Learned estimates of DFT results for materials that may not exist:

We ran ML-r²SCAN on cobalt-iron-silicon-boron metallic glass (44 at.% Co, 41 at.% Fe, 7 at.% Si and 8 at.% B) (remark: a learned potential made the glass; the modulus is about 15% above a fully relaxed glass's) and found that its Young's modulus is 162 GPa.
When the BaCr/a-HfO2 interface, with 7 interfacial O atoms per nm² is calculated with ML-r²SCAN (remark: a learned potential made the glass), the rigid work of separation is 2.68 J m-2.
We ran ML-HSE on Y8CuSe7 (space group Fm-3m) and found that its estimated energy band gap is 0.00 eV.
When BaHgCr2O8 (space group R-3) is calculated with ML-HSE, the estimated energy band gap is 3.58 eV.